{"formula": "Ca2FSn5", "sg": "Pbam, no. 55", "xc": "ML-DFT-r2SCAN", "spectral width of the indefinite-permittivity range [eV]": 0.00}